compound  method  remark  mean coordination of the cations
amorphous Hf60Al40 oxynitride with 11% N  ML-r2SCAN+rVV10  a learned potential made the glass  5.6
amorphous Hf56Mn44 oxide  ML-r2SCAN+rVV10  a learned potential made the glass  5.5